Surrogate-model predictions

{"formula": "monoclinic HfO2", "case": "nitrogen–vacancy complex (N_i–Va_O)", "xc": "ML-estimated HSE", "complex binding energy (> 0 is attractive) for (Va_O–N_i)^5+ formed from Va_O^2+ + N_i^3+ [eV]": -0.52}
{"formula": "rhombohedral LaAlO3", "sg": "R-3c, No. 167", "case": "fluorine–zirconium complex (F_i–Zr_Al)", "xc": "estimated HSE", "complex binding energy (> 0 is attractive) for (Zr_Al–F_i)^0 formed from Zr_Al^1+ + F_i^1- [eV]": 0.61}
{"formula": "anatase TiO2", "case": "tin–magnesium complex (Sn_Ti–Mg_Ti)", "xc": "ML-HSE", "complex binding energy (> 0 is attractive) for (Mg_Ti–Sn_Ti)^2- formed from Mg_Ti^2- + Sn_Ti^0 [eV]": 0.01}
{"formula": "tetragonal SrTiO3", "case": "hydrogen–tungsten complex (H_i–W_Sr)", "xc": "surrogate HSE", "complex binding energy (> 0 is attractive) for EF at the CBM [eV]": 0.59}
{"formula": "CaF2", "sg": "Fm-3m, No. 225", "case": "fluorine–carbon complex (F_i–C_F)", "xc": "estimated HSE", "complex binding energy (> 0 is attractive) for (C_F–F_i)^4+ formed from C_F^5+ + F_i^1- [eV]": 4.34}
{"formula": "wurtzite BeO", "sg": "P63mc", "case": "B on Be's site next to interstitial Fe", "xc": "ML-HSE", "complex binding energy (> 0 is attractive) for EF at midgap [eV]": -0.05}
{"formula": "InGaZnO4", "sg": "P2/m, No. 10", "case": "tin–lutetium complex (Sn_In–Lu_In), an ordered alloy", "xc": "surrogate HSE", "complex binding energy (> 0 is attractive) for (Lu_In–Sn_In)^1+ formed from Lu_In^0 + Sn_In^1+ [eV]": 0.03}
{"formula": "C", "sg": "Fd-3m", "case": "F on C's site next to Ge on C's site", "xc": "ML-estimated HSE", "complex binding energy (> 0 is attractive) for (F_C–Ge_C)^1- formed from F_C^1- + Ge_C^0 [eV]": 3.08}
{"formula": "bixbyite In2O3", "sg": "Ia-3", "case": "Zn on In's site next to a vacancy of In", "xc": "ML-HSE", "complex binding energy (> 0 is attractive) for (Zn_In–Va_In)^2+ formed from Zn_In^1+ + Va_In^1+ [eV]": 1.36}
{"formula": "4H-SiC", "sg": "P63mc", "case": "F on C's site next to interstitial K", "xc": "ML-predicted HSE", "complex binding energy (> 0 is attractive) for (F_C–K_i)^0 formed from F_C^1- + K_i^1+ [eV]": 1.92}
{"formula": "zinc-blende Si0.5Ge0.5", "sg": "F-43m, No. 216", "case": "manganese–copper complex (Mn_i–Cu_Si), an ordered alloy", "xc": "ML-estimated HSE", "complex binding energy (> 0 is attractive) for (Cu_Si–Mn_i)^0 formed from Cu_Si^1- + Mn_i^1+ [eV]": 1.55}
{"formula": "β-Ga2O3", "case": "vanadium interstitial complexed with a vacant oxygen site", "xc": "ML-estimated HSE", "complex binding energy (> 0 is attractive) for (Va_O–vanadium_i)^4+ formed from Va_O^2+ + vanadium_i^2+ [eV]": -0.99}
{"formula": "AlN", "case": "tellurium–chlorine complex (Te_N–Cl_N)", "xc": "surrogate HSE", "complex binding energy (> 0 is attractive) for (Cl_N–Te_N)^1- formed from Cl_N^0 + Te_N^1- [eV]": 0.6}
{"formula": "GaN", "case": "chlorine–magnesium complex (Cl_i–Mg_Ga)", "xc": "estimated HSE", "complex binding energy (> 0 is attractive) for EF at the CBM [eV]": 0.17}
{"formula": "MgO", "case": "manganese–bromine complex (Mn_i–Br_O)", "xc": "estimated HSE", "complex binding energy (> 0 is attractive) for (Br_O–Mn_i)^3+ formed from Br_O^1+ + Mn_i^2+ [eV]": -0.78}
{"formula": "corundum (Al2O3)", "case": "chromium–calcium complex (Cr_i–Ca_Al)", "xc": "ML-estimated HSE", "complex binding energy (> 0 is attractive) for (Ca_Al–Cr_i)^2+ formed from Ca_Al^1- + Cr_i^3+ [eV]": 1.72}
{"formula": "Si", "case": "cobalt–chlorine complex (Co_i–Cl_i)", "xc": "surrogate HSE", "complex binding energy (> 0 is attractive) for (Cl_i–Co_i)^1+ formed from Cl_i^0 + Co_i^1+ [eV]": 0.5}
{"formula": "monoclinic ZrO2", "sg": "P2_1/c, No. 14", "case": "selenium–indium complex (Se_O–In_Zr)", "xc": "ML-predicted HSE", "complex binding energy (> 0 is attractive) for Fermi level at the host's own trapped hole's level [eV]": 1.41}
{"formula": "alpha-quartz SiO2", "sg": "P3_221, No. 154", "case": "potassium–potassium complex (K_i–K_Si)", "xc": "surrogate HSE", "complex binding energy (> 0 is attractive) for neutral defects [eV]": 8.06}
{"formula": "2H-MoS2", "sg": "P6_3/mmc, No. 194", "case": "vacancy–arsenic complex (Va_S–As_Mo)", "xc": "estimated HSE", "complex binding energy (> 0 is attractive) for EF at the CBM [eV]": 0.13}
{"formula": "ZrSiO4", "sg": "I41/amd", "case": "Mg on Zr's site next to a vacancy of Si", "xc": "estimated HSE", "complex binding energy (> 0 is attractive) for neutral defects [eV]": 1.43}
{"formula": "Si2N2O", "sg": "Cmc21", "case": "Te on N's site next to interstitial F", "xc": "ML-predicted HSE", "complex binding energy (> 0 is attractive) for neutral defects [eV]": 5.96}
{"formula": "HfSiO4", "sg": "I4_1/amd, No. 141", "case": "titanium–potassium complex (Ti_Hf–K_Hf)", "xc": "ML-predicted HSE", "complex binding energy (> 0 is attractive) for (K_Hf–Ti_Hf)^1+ formed from K_Hf^1+ + Ti_Hf^0 [eV]": 0.59}
{"formula": "A-La2O3", "case": "yttrium–tantalum complex (Y_La–Ta_La)", "xc": "ML-HSE", "complex binding energy (> 0 is attractive) for (Ta_La–Y_La)^0 formed from Ta_La^0 + Y_La^0 [eV]": 0.17}